Estimates, from a fitted model

Columns: ML-estimated volume per atom [Å³]; ML-estimated rigidity modulus [GPa]; ML-estimated enthalpy of formation [eV/atom]; ML-estimated Vickers hardness H_V [gigapascals]; ML-estimated highest phonon frequency [meV]
CoIn0.98Sn0.02 = 15.65 54 -0.04 4.67 28.8
GeAs2H18C6Br2 = 12.20 4.74 -0.16 1.13 381
K4TiO4 = 19.16 14.8 -2.33 1.96 88.1
RbSrAs [P-62m] = 35.8 12.4 -0.91 1.64 18.8
Sm3Ir2 = 23.9 25.6 -0.68 3.66 21.5
C5H16P2O10F2 = 9.24 7.6 -1.05 1.26 389
Tb2SrSi4O12 = 13.01 53 -3.47 8.0 134
ordered Cs0.5K0.5PO3 = 17.11 14.3 -2.57 2.12 148
Eu2Ir3Na5 = 24.5 17.3 -0.04 1.48 29.5
C3H7PbBr2O2F = 13.52 6.6 -0.61 1.12 397
SrSnAg2S4 = 23.6 15.8 -0.86 1.57 43.6
Na2Mg2Si6S15 = 22.0 16.1 -1.08 3.03 76.3
Li2ZnSiS4 = 19.34 22.1 -1.22 3.00 67.8
RbNa2Gd4B5O15 = 12.72 37.7 -3.09 6.5 161
Mg2VN3 = 11.89 62 -1.06 9.0 109
BaNiC2N4 = 14.05 27.7 -0.36 4.52 265
Ce2In4Au3 = 23.3 32.4 -0.62 2.90 20.6
NdAs12Ru4 = 18.06 73 -0.49 7.9 37.7
Li2H4Ni = 8.12 27.5 -0.30 3.11 203
silver tetrabromoaluminate = 31.6 5.7 -1.12 0.71 49.4
Lu2Cu2Se3S = 21.7 30.8 -1.37 2.89 35.5
Ag3B6BrO10 [Pnma, no. 62] = 11.55 40.4 -2.04 6.3 177
Cd3InP3 [Pnma, no. 62] = 23.4 26.2 -0.23 2.75 38.6
MnFe3Pb2O8 = 13.27 37.8 -1.61 4.58 90.6